Output of a DFT surrogate for possibly hypothetical materials (not simulated directly).

Within ML-r2SCAN+U, BaCoCr$_{4}$S$_{8}$ in I-4m2 is found to have a gravimetric heat capacity at constant volume (298 K) of 0.473 J g⁻¹ K⁻¹.
scandium monoboride (ScB) in R-3m was studied in ML-r2SCAN+rVV10, where its F$_{vib}$(1000 K) equals -182 meV/atom.
Within ML-r2SCAN+rVV10, Rb$_{3}$UNp$_{3}$S$_{8}$ in R-3m is found to have a density of 5.42 g/cm^3.
Within ML-r²SCAN, Fe$_{5}$GaV$_{2}$ in I4/mmm is found to have a visible transmittance T$_{vis}$ at a film thickness of 10 nm of 18.2 %.